Estimates, from a fitted model

Table. ML-estimated band gap [eV].
Sb0.18P0.82 | 0.33
Ga0.796In0.204As0.2Sb0.8 | 0.55
Al0.02Cd0.98Sb0.01Te0.99 | 1.51
Ba3Bi2WO9 | 2.64
Li2Se0.8S0.2 | 3.72
BaLu2O4 | 4.98
K2La2Fe2S3Cl8 | 2.39
CuBiBrS2 | 0.95
Dy2W2O7 | 0.40
Cr3Se7Br3.84I0.16 (P2_1/c, #14) | 0.90
CsCeZnS3 (Cmcm, #63) | 2.68
Hg0.76Cd0.24Se | 0.45
NbZn2Ag3O6 | 2.58
Sc6MoO12 | 3.40
Te2Mo0.9W0.1 | 0.85
KY5.95Tb1.05S11 | 2.36
BaTa2P2O9 | 4.03
Y0.05Er0.95TlTe2 | 0.99
EuZnPb2Se2O6 | 2.45
As0.01P0.99 | 0.40
SrCaAsHO5 (P212121) | 5.21
CuIn0.92Ga0.08S2 | 1.53
Bi1.8Ir0.2O3 | 2.20
SmTlSe2 | 1.48
Ba0.5Ca0.5Re2H2O9 | 3.73
Ag2SnZnO4 | 2.03
Li3Ta3Si2O13 | 4.98
Sc3AuO6 | 2.87
Al3S6Tb | 2.86
KScGeSe4 | 1.79
CsNdGeS4 | 3.29
RbLaGeS4 | 3.44